ML-r2SCAN+U gives Ga and Ag on each other's sites in Ag2GaBO4 in P2_1/c (charge: 0) an energy to exchange two nearby atoms of 2.6 eV.
ML-DFT (r2SCAN) predicts that Mg and Ag on each other's sites in MgAg2Ga2 in C2/m (charge: 0) has an energy to exchange two nearby atoms of 0.3 eV.
ML-DFT (r2SCAN) gives Mn and Zn on each other's sites in Mn-Zn compound MnZn4 in Cc (charge: 0) an energy to exchange two nearby atoms of 0.1 eV.
ML-DFT (r2SCAN) gives Ir and Sr on each other's sites in strontium iridium oxide SrIrO3 in Pnma (charge: 0) an energy to exchange two nearby atoms of 3.7 eV.
ML-DFT (r2SCAN) predicts that Sc and Si on each other's sites in scandium silicide ScSi in P6_3/mmc (charge: 0) has an energy to exchange two nearby atoms of 4.4 eV.
ML-DFT (r2SCAN) gives Cd and Zn on each other's sites in ZnCd2Ir4 in Fd-3m (charge: 0) an energy to exchange two nearby atoms of -0.1 eV.
ML-DFT (r2SCAN) gives Ti and Sn on each other's sites in Ti-In-Sn compound Ti5In2Sn in I4/mmm (charge: 0) an energy to exchange two nearby atoms of 1.4 eV.
ML-DFT (r2SCAN) predicts that Ge and Zn on each other's sites in zinc germanide Zn3Ge in P-4m2 (charge: 0) has an energy to exchange two nearby atoms of 0.5 eV.
ML-DFT (r2SCAN) gives Ga and Au on each other's sites in K-Au-Ga compound KAu3Ga4 in P4/mmm (charge: 0) an energy to exchange two nearby atoms of 0.3 eV.
ML-r2SCAN+rVV10 predicts that Br and Gd on each other's sites in GdBiBr6 in C2 (charge: 0) has an energy to exchange two nearby atoms of 4.0 eV.
ML-DFT (r2SCAN) predicts that Mo and Co on each other's sites in MoCo in Pmma (charge: 0) has an energy to exchange two nearby atoms of 1.0 eV.
ML-r2SCAN+U gives O and Cs on each other's sites in cesium ruthenium oxide CsRu2O6 in Fd-3m (charge: 0) an energy to exchange two nearby atoms of 4.9 eV.
ML-DFT (r2SCAN) gives Cu and Zn on each other's sites in Sr14Zn14FeCu7P25 in P-1 (charge: 0) an energy to exchange two nearby atoms of 0.0 eV.
ML-DFT (r2SCAN) predicts that Co and Sb on each other's sites in Co2YSb in P63/mmc (charge: 0) has an energy to exchange two nearby atoms of 2.3 eV.
ML-DFT (r2SCAN) predicts that Ge and Ti on each other's sites in TiGeRuO6 in P-1 (charge: 0) has an energy to exchange two nearby atoms of -0.2 eV.
ML-DFT (r2SCAN) gives In and Pb on each other's sites in Zr-In-Pb compound Zr5InPb2 in I4/mcm (charge: 0) an energy to exchange two nearby atoms of 0.4 eV.